{"formula": "Sr₆HfSiO₁₀", "sg": "P1̄", "xc": "ML-r2SCAN, without spin-orbit coupling, over all directions", "me* [m0]": 0.51}
{"formula": "Lu₂Ti₂O₅Se₂", "sg": "Cmmm", "xc": "ML-r2SCAN", "me* [m0]": 1.09}
{"formula": "KOsH₂Br₈", "sg": "P1̄", "xc": "ML-r2SCAN+rVV10", "me* [m0]": 5.5}
{"formula": "ErMo(CN)₈·4H₂O", "sg": "P4/nmm", "xc": "ML-r2SCAN+rVV10", "me* [m0]": 17.7}
{"formula": "CsSrBi", "sg": "Pnma", "xc": "ML-r2SCAN", "me* [m0]": 0.196}
{"formula": "ScGaSeS", "sg": "Cc", "xc": "ML-r2SCAN", "me* [m0]": 0.71}
{"formula": "SrBPaO₅", "sg": "C2/c", "xc": "ML-r2SCAN", "me* [m0]": 35}
{"formula": "Y₂Ti₃O₉", "sg": "Pnma", "xc": "ML-r2SCAN+rVV10", "me* [m0]": 1.45}